At the ML-r²SCAN+rVV10 with HSE06 band edges level, Zn₂SnO₄(010) [Imma] [spinel (110)] contacted by MoC(10-10) [P-6m2] (remark: this method failed a lab check) shows an n-type Schottky barrier height of 0.16 eV.
According to ML-r²SCAN+rVV10 with HSE06 band edges, I41/amd Zr9S2(001) on P-4m2 AlInAs2(100) [zincblende (110)], fit 4 (remark: this method failed a lab check) has an n-type Schottky barrier height of 0.58 eV.
At the ML-r²SCAN+rVV10 with HSE06 band edges level, CrGeTe₃(0001) [R-3] contacted by Mg(0001) [P6₃/mmc] (remark: this method failed a lab check) shows an n-type Schottky barrier height of 0.25 eV.
According to ML-r²SCAN+rVV10 with HSE06 band edges, CaZn₂P₂(0001) [P-3m1] contacted by In(110) [I4/mmm] (remark: this method failed a lab check) has an n-type Schottky barrier height of 1.02 eV.
At the ML-r²SCAN+rVV10 with HSE06 band edges level, Pm-3m SmRh(110) on Pm-3m BaZrO3(110), fit 2 (remark: this method failed a lab check; 4f levels left out) shows an n-type Schottky barrier height of 0.49 eV.
According to ML-r²SCAN+rVV10 with HSE06 band edges, InGaAs₂(100) [P-4m2] [zincblende (110)] contacted by NbB(010) [Cmcm] (remark: this method failed a lab check) has an n-type Schottky barrier height of 0.14 eV.
At the ML-r²SCAN+rVV10 with HSE06 band edges level, Fm-3m Au(111) on P63mc CdSe(11-20) (remark: this method failed a lab check) shows an n-type Schottky barrier height of 0.26 eV.
At the ML-r²SCAN+rVV10 with HSE06 band edges level, Cu₂ZnGeSe₄(001) [I-42m] contacted by TbAs(100) [Fm-3m] (remark: this method failed a lab check; 4f levels left out) shows an n-type Schottky barrier height of 0.19 eV.
According to ML-r²SCAN+rVV10 with HSE06 band edges, P6/mmm CoSn(0001) on P-43m Cu3NbSe4(110), fit 4 (remark: this method failed a lab check) has an n-type Schottky barrier height of 0.86 eV.
At the ML-r²SCAN+rVV10 with HSE06 band edges level, BN(0001) [P6₃/mmc] contacted by ThTe(110) [Pm-3m] (remark: this method failed a lab check) shows an n-type Schottky barrier height of 1.14 eV.
At the ML-r²SCAN+rVV10 with HSE06 band edges level, TiO₂(100) [P4₂/mnm] contacted by Pd(110) [Fm-3m] (remark: this method failed a lab check) shows an n-type Schottky barrier height of 0.58 eV.
At the ML-r²SCAN+rVV10 with HSE06 band edges level, InGaP₂(100) [P-4m2] [zincblende (110)] contacted by RuB₂(110) [Pmmn] (remark: this method failed a lab check) shows an n-type Schottky barrier height of 0.60 eV.
At the ML-r²SCAN+rVV10 with HSE06 band edges level, YTaO₄(11-1) [P2/c] contacted by Bi(0001) [R-3m] (remark: this method failed a lab check) shows an n-type Schottky barrier height of 1.60 eV.
According to ML-r²SCAN+rVV10 with HSE06 band edges, HfPdSn(110) [F-43m] contacted by TaNi₂(110) [I4/mmm] (remark: this method failed a lab check) has an n-type Schottky barrier height of 0.22 eV.
According to ML-r²SCAN+rVV10 with HSE06 band edges, Ag₃PO₄(100) [P-43n] contacted by Ir₂Si(001) [Pnma] (remark: this method failed a lab check) has an n-type Schottky barrier height of 0.35 eV.
According to ML-r²SCAN+rVV10 with HSE06 band edges, As₂O₅(101) [P2₁2₁2₁] contacted by NiB(111) [Cmcm] (remark: this method failed a lab check) has an n-type Schottky barrier height of 0.50 eV.
At the ML-r²SCAN+rVV10 with HSE06 band edges level, Fm-3m Rh(100) on P31c Ge3N4(10-10) (remark: this method failed a lab check) shows an n-type Schottky barrier height of 1.97 eV.
At the ML-r²SCAN+rVV10 with HSE06 band edges level, Cu₂GeS₃(010) [Cc] contacted by Co(0001) [P6₃/mmc] (remark: this method failed a lab check) shows an n-type Schottky barrier height of 0.25 eV.
At the ML-r²SCAN+rVV10 with HSE06 band edges level, I4/mcm Ta5Si3(101) on Cmcm Sr3Sn2O7(100) (remark: this method failed a lab check) shows an n-type Schottky barrier height of -0.12 eV.
According to ML-r²SCAN+rVV10 with HSE06 band edges, ScAlO₃(100) [Pnma] contacted by Pt(110) [Fm-3m] (remark: this method failed a lab check) has an n-type Schottky barrier height of 3.32 eV.
According to ML-r²SCAN+rVV10 with HSE06 band edges, GaAsO₄(0001) [P3₁21] contacted by Au(111) [Fm-3m] (remark: this method failed a lab check) has an n-type Schottky barrier height of 1.60 eV.
According to ML-r²SCAN+rVV10 with HSE06 band edges, KH(100) [Fm-3m] contacted by NbAs(101) [I4₁md] (remark: this method failed a lab check) has an n-type Schottky barrier height of 1.18 eV.
According to ML-r²SCAN+rVV10 with HSE06 band edges, SnO₂(100) [P4₂/mnm] contacted by Pt(111) [Fm-3m] (remark: this method failed a lab check) has an n-type Schottky barrier height of 0.34 eV.
At the ML-r²SCAN+rVV10 with HSE06 band edges level, Pm-3m RuAl(111) on C2/m Lu2Si2O7(110) (remark: this method failed a lab check) shows an n-type Schottky barrier height of 2.39 eV.